Properties predicted by machine learning (not calculations).

With ML-r2SCAN meta-GGA, we obtain for TaIr on O-terminated diamond(001) an interfacial energy of -2.4 J m-2. With ML-r2SCAN meta-GGA, we obtain for Sc3VH4Zn2 [P3m1] an electron-phonon resistivity at 300 K of 70 micro-ohm cm. With ML-r2SCAN meta-GGA, we obtain for Rb$_2$Pt(CP)$_4$I$_2$ [C2/c, no. 15] a m$_e$* of 1.0 m0. With ML-r2SCAN meta-GGA, we obtain for intermetallic Ni$_4$PtSn [P6/mmm, no. 191] a ΔE$_f$ of -0.1 eV atom⁻¹. Calculations on Ag1 Ge1 In1 S3 [Cmcm] with ML-r2SCAN meta-GGA yield an ε$_s$ of 37. Calculations on the H impurity in Cu at T = 800 K with ML-r2SCAN meta-GGA yield a grain boundary segregation free energy of -0.2 eV. Calculations on Zr$_{16}$Ga$_8$C$_3$N$_4$O [P$\bar{1}$, no. 2] with ML-r2SCAN meta-GGA yield a K$_0$ of 146 GPa. Calculations on a Ta contact on CdTe(110) with ML-r2SCAN meta-GGA yield an interfacial energy of 0.9 J m-2. Calculations on amorphous Ge31Si19S43Se7 with an ML model of a learned potential yield a ρ$_{mass}$ of 2.8 g/cc. With ML-r2SCAN meta-GGA, we obtain for Ga2Si2Se7 [C2/m] a m$_e$* of 0.3 m0. Calculations on crystalline TiZrN$_2$ on a-HfSiO$_4$ with ML-r2SCAN meta-GGA (remark: a learned potential made the glass) yield a rigid work of separation of 1.3 J m-2. With ML-r2SCAN meta-GGA, we obtain for hafnium dissolved at low concentration in rhodium a solution enthalpy referenced to the pure solute element of -2.6 eV. With ML-r2SCAN meta-GGA, we obtain for Zr4GaGePd18 [Pmma] a free-carrier plasma frequency of 2.5 eV. With an ML model of a dielectric-dependent hybrid + SOC, we obtain for the interface of PbSnO$_3$ with Ba$_{0.5}$Pb$_{0.5}$SnO$_3$ on a (001) Sr$_{0.5}$Ca$_{0.5}$ZrO$_3$ substrate (remark: this method failed a lab check) a CBO (Ba$_{0.5}$Pb$_{0.5}$SnO$_3$ relative to PbSnO$_3$) of -0.4 eV. Calculations on TiN(001) in contact with PbO(001) with ML-r2SCAN+rVV10 (remark: this method failed a lab check) yield an interface separation energy of 0.4 J m-2. Calculations on Fe6Co3MoPd6Pt18 [R3m] with ML-r2SCAN meta-GGA yield an electron-phonon resistivity at 300 K of 19 micro-ohm cm.